Estimated by a model fitted to DFT

With surrogate HSE06, we obtain for the (F_O–Cᵢ) defect complex in baddeleyite-type hafnium dioxide (remark: shallow levels aren't counted) a (+1/−1) CTL below the CBM of 2.44 eV.